Approximate values from a learned model for materials that may not exist (not simulated directly):

Ca₃MoO₅ (space group #3) by ML-r2SCAN+U → vibrational free energy (200 K) 48.6 meV/atom